Output of a DFT surrogate for known or invented materials (not first-principles results)

a-In₅₂Ge₂₃As₁₉Sn₆ by ML-r²SCAN+rVV10 (remark: a learned potential made the glass) => dens. 6.48 g/cm3
a-Si₄₃P₄₂Ti₁₅ by ML-r2SCAN (remark: a learned potential made the glass) => dens. 3.41 g/cm3
amorphous In48Mg41Ga11 oxide by ML-r²SCAN+rVV10 (remark: a learned potential made the glass) => dens. 5.44 g/cm3
a-La₂O₃–HfO₂–SiO₂ (35.1 mol% La₂O₃, 54.1 mol% HfO₂, 10.8 mol% SiO₂) by ML-r²SCAN+rVV10 (remark: a learned potential made the glass) => dens. 7.17 g/cm3
a-ZnO–SnO₂–ZrO₂ (51 mol% ZnO, 41 mol% SnO₂, 8 mol% ZrO₂) by ML-r²SCAN+rVV10 (remark: a learned potential made the glass) => dens. 6.13 g/cm3
a-Ni₈₄La₁₂Ti₄ by ML-r2SCAN (remark: a learned potential made the glass) => dens. 8.34 g/cm3
a-Ti₃₅Te₃₄Zr₃₁ by ML-r2SCAN (remark: a learned potential made the glass) => dens. 5.95 g/cm3
a-Sb₄₅Ge₂₇Te₁₇Si₁₁ by ML-r²SCAN+rVV10 (remark: a learned potential made the glass) => dens. 5.52 g/cm3
a-Al₂O₃-P₂O₅ (molar ratio 86:14) by ML-r²SCAN+rVV10 (remark: a learned potential made the glass) => dens. 3.02 g/cm3
a-S₈₀Ge₁₁As₉ by ML-r²SCAN+rVV10 (remark: a learned potential made the glass) => dens. 2.44 g/cm3
a-ZnO–Al₂O₃–BaO–Ta₂O₅ (48.7 mol% ZnO, 21.8 mol% Al₂O₃, 23.1 mol% BaO, 6.4 mol% Ta₂O₅) by ML-r²SCAN+rVV10 (remark: a learned potential made the glass) => dens. 5.11 g/cm3
a-Si₀.₉₁Al₀.₀₉O₀.₂₉N₁.₁₁ by ML-r²SCAN+rVV10 (remark: a learned potential made the glass) => dens. 2.96 g/cm3
amorphous Sb27Y7Se66 by ML-r²SCAN+rVV10 (remark: a learned potential made the glass) => dens. 5.10 g/cm3
amorphous Fe88Ta12 by ML-r2SCAN (remark: a learned potential made the glass) => dens. 9.29 g/cm3
a-Se₄₉Ti₃₆As₁₅ by ML-r²SCAN+rVV10 (remark: a learned potential made the glass) => dens. 4.55 g/cm3
a-Al₀.₆₁Si₀.₂₃La₀.₁₆O₀.₆₅N₀.₆₅ by ML-r²SCAN+rVV10 (remark: a learned potential made the glass) => dens. 3.81 g/cm3
a-SiO₂–B₂O₃–ZrO₂ (50 mol% SiO₂, 19 mol% B₂O₃, 31 mol% ZrO₂) by ML-r²SCAN+rVV10 (remark: a learned potential made the glass) => dens. 2.95 g/cm3
a-Zr₅₆Si₄₄ by ML-r2SCAN (remark: a learned potential made the glass) => dens. 5.56 g/cm3
a-Co₆₂P₂₉B₉ by ML-r2SCAN (remark: a learned potential made the glass) => dens. 7.31 g/cm3
a-Ta₂O₅–GeO₂–Bi₂O₃ (62.4 mol% Ta₂O₅, 29.1 mol% GeO₂, 8.5 mol% Bi₂O₃) by ML-r²SCAN+rVV10 (remark: a learned potential made the glass) => dens. 7.11 g/cm3
amorphous Hf62S24Li14 oxide by ML-r²SCAN+rVV10 (remark: a learned potential made the glass) => dens. 6.87 g/cm3
a-Si₀.₄₂Al₀.₃B₀.₂₈O₀.₇N₀.₆₇ by ML-r²SCAN+rVV10 (remark: a learned potential made the glass) => dens. 2.67 g/cm3
a-In₂O₃-SiO₂-ZnO (molar ratio 77:12.4:10.6) by ML-r²SCAN+rVV10 (remark: a learned potential made the glass) => dens. 6.55 g/cm3
amorphous Al60Ge40 oxide by ML-r²SCAN+rVV10 (remark: a learned potential made the glass) => dens. 3.80 g/cm3